- Si0.09375Ge0.90625/Si0.75Ge0.25 on Si(001): ML-HSE06+SOC (remark: this method failed a lab check) CBM of Si0.75Ge0.25 relative to Si0.09375Ge0.90625 -0.27 eV